Approximate values: calculated results with some random noise added.

We consider Hf migration by the vacancy mechanism in GaP (F-43m, zinc-blende, on Ga's site, paired with a vacancy of Ga, charge -2), for which the approximate r2SCAN energy of the highest-lying transition state in which the impurity atom moves is 0.76 eV.
Within approximate HSE06, the energy of the highest-lying transition state in which the impurity atom moves for Hf migration by the vacancy mechanism in Ga2O3 (C2/m, β-phase, on Ga's site, paired with a vacancy of Ga, charge -2) (remark: r2SCAN's barrier changed by -0.35 eV from the smaller supercell to the larger, so it may not be converged in the cell's size) comes to 2.32 eV.
For reference, the approximate r2SCAN energy of the highest-lying transition state in which the impurity atom moves for vacancy-mediated Ti diffusion on the Ga sublattice in GaP (F-43m, #216, zinc-blende, -2 charge state) is 0.38 eV.
Turning to vacancy-mediated Fe diffusion on the In sublattice in In2O3 (Ia-3, #206, bixbyite, -3 charge state, unpaired electrons: 5), the approximate r2SCAN energy of the highest-lying transition state in which the impurity atom moves amounts to about 2.3 eV.
Result for vacancy-mediated N diffusion on the O sublattice in ZrSiO4 (I41/amd, #141, zircon-type, -1 charge state) (remark: At the highest saddle the closed shell isn't the lowest electronic state), approximate r2SCAN level, energy of the highest-lying transition state in which the impurity atom moves: about 4.4 eV.
This section concerns vacancy-mediated B diffusion on the Si sublattice in SiC (P63mc, #186, 4H, neutral, unpaired electrons: 1), whose energy of the highest-lying transition state in which the impurity atom moves in approximate HSE06 is 6.53 eV.
